Approximate values from a learned model (not calculations)

compound & symmetry & method & hole effective mass m$_{h}$* [mₑ] \\
\hline
Ag$_{3}$Sc$_{3}$HfSe$_{8}$ & R-3m & ML-r2SCAN+rVV10 & 0.42 \\
Ca$_{3}$ScBi$_{3}$ & C2/m & ML-r2SCAN+rVV10 & 0.50 \\